Machine-learning estimates, not calculations

At the ML-estimated r2SCAN+rVV10 level, MgS(100) (Fm-3m) covered by PtSb(10-10) (P6_3/mmc) (remark: this method failed a lab check: work of separation) shows a work of separation of 0.28 J m-2.
At the ML-estimated r2SCAN+rVV10 level, Fm-3m Pt(100) on Pmc21 AlInN2(110) [wurtzite (10-10)] (remark: this method failed a lab check: work of separation) shows a work of separation of 2.91 J m-2.
At the ML-estimated r2SCAN+rVV10 level, Pd(001) on Li2O(110) (antifluorite structure) (remark: this method failed a lab check: a work of adhesion's change between two substrates) shows a work of separation of 1.43 J m-2.
At the ML-estimated r2SCAN+rVV10 level, TaO2(101) (P4_2/mnm) covered by Cu(100) (Fm-3m) shows a work of separation of 2 J m-2.
At the ML-estimated r2SCAN+rVV10 level, Cu2ZnSnS4(001) (I-4) covered by AlGaAs2(001) (P-4m2) [zincblende (100)] shows a work of separation of 1.49 J m-2.
At the ML-estimated r2SCAN+rVV10 level, Sr4P2O(110) (I4/mmm) covered by SrGa4(103) (I4/mmm) (remark: this method failed a lab check: work of separation) shows a work of separation of 0.86 J m-2.
According to ML-estimated r2SCAN+rVV10, CuGaS2(101) (I-42d) covered by CoSi2(110) (Fm-3m) (remark: this method failed a lab check: work of separation) has a work of separation of 1.41 J m-2.
According to ML-estimated r2SCAN+rVV10, CaPdF6(01-12) (R-3) covered by Ba2CaWO6(101) (I4/m) has a work of separation of 1.06 J m-2.
At the ML-estimated r2SCAN+rVV10 level, Cu2CdSiTe4(001) (I-42m) covered by MgSiAs2(101) (I-42d) shows a work of separation of 0.84 J m-2.
At the ML-estimated r2SCAN+rVV10 level, ZnO(0001)B (P6_3mc) covered by Ta2C(0001) (P-3m1) (remark: this method failed a lab check: work of separation) shows a work of separation of 4.11 J m-2.
At the ML-estimated r2SCAN+rVV10 level, Na(110) (Im-3m) covered by Ti3AlN(110) (Pm-3m) shows a work of separation of 1.13 J m-2.
At the ML-estimated r2SCAN+rVV10 level, Fd-3m HfW2(110) on P42/mnm IrO2(110) shows a work of separation of 5 J m-2.
At the ML-estimated r2SCAN+rVV10 level, As2Te3(001) (C2/m) covered by TiRe(111) (Pm-3m) (remark: this method failed a lab check: work of separation) shows a work of separation of 3.77 J m-2.
At the ML-estimated r2SCAN+rVV10 level, ZrN(100) (Fm-3m) covered by Bi2Ir2O7(100) (Fd-3m) shows a work of separation of 3.03 J m-2.
According to ML-estimated r2SCAN+rVV10, Cmcm HfGe2(010) on Fm-3m PbSe(100) (remark: this method failed a lab check: work of separation) has a work of separation of 1.17 J m-2.
According to ML-estimated r2SCAN+rVV10, MoTe2(0001) (P6_3/mmc) covered by TlI(010) (Cmcm) has a work of separation of 0.29 J m-2.
At the ML-estimated r2SCAN+rVV10 level, MgO(100) (Fm-3m) covered by AlInAs2(001) (P-4m2) [zincblende (100)] shows a work of separation of 0.65 J m-2.
According to ML-estimated r2SCAN+rVV10, BaTiO3(100) (P4mm) covered by Sr2Nb5O9(001) (P4/mmm) (remark: this method failed a lab check: work of separation) has a work of separation of 3.36 J m-2.
At the ML-estimated r2SCAN+rVV10 level, Ar(100) (Fm-3m) covered by BaMg2As2(10-11) (P-3m1) shows a work of separation of 0.11 J m-2.
At the ML-estimated r2SCAN+rVV10 level, MoS2(0001) (P6_3/mmc) covered by TmTl(100) (Pm-3m) (remark: this method failed a lab check: work of separation) shows a work of separation of 1.99 J m-2.
According to ML-estimated r2SCAN+rVV10, TbTe(100) (Fm-3m) covered by Be(10-11) (P6_3/mmc) has a work of separation of 1.33 J m-2.
At the ML-estimated r2SCAN+rVV10 level, Pmmn Ag3Sn(001) on F-43m GaSb(100) (remark: this method failed a lab check: work of separation) shows a work of separation of 0.94 J m-2.
At the ML-estimated r2SCAN+rVV10 level, R-3m Pt3Te4(0001) on P-421m BaS3(100) (remark: this method failed a lab check: work of separation) shows a work of separation of 0.41 J m-2.
According to ML-estimated r2SCAN+rVV10, Cu6Sn5(100) (C2/c) covered by NiMnSb(110) (F-43m) has a work of separation of 1.9 J m-2.
At the ML-estimated r2SCAN+rVV10 level, Cu(100) (Fm-3m) covered by YPt3(110) (Pm-3m) shows a work of separation of 3.71 J m-2.
At the ML-estimated r2SCAN+rVV10 level, ZrSi2(010) (Cmcm) covered by ErMg(110) (Pm-3m) shows a work of separation of 3.17 J m-2.
At the ML-estimated r2SCAN+rVV10 level, CoPt(001) (P4/mmm) covered by MoN(10-10) (P6_3mc) shows a work of separation of 3.95 J m-2.
At the ML-estimated r2SCAN+rVV10 level, ZnSe(110) (F-43m) covered by K(100) (Im-3m) (remark: this method failed a lab check: work of separation) shows a work of separation of 0.66 J m-2.
At the ML-estimated r2SCAN+rVV10 level, ZrSiO4(110) (I4_1/amd) covered by Hf2Ge(101) (I4/mcm) (remark: this method failed a lab check: work of separation) shows a work of separation of 1.34 J m-2.
According to ML-estimated r2SCAN+rVV10, Ti3Se4(10-10) (P6_3/m) covered by Cu(110) (Fm-3m) has a work of separation of 1.71 J m-2.
At the ML-estimated r2SCAN+rVV10 level, NaLuS2(10-14) (R-3m) covered by AgCl(100) (Fm-3m) shows a work of separation of 1.05 J m-2.
At the ML-estimated r2SCAN+rVV10 level, KBr(100) (Fm-3m) covered by Rh2P(111) (Fm-3m) (remark: this method failed a lab check: work of separation) shows a work of separation of 0.52 J m-2.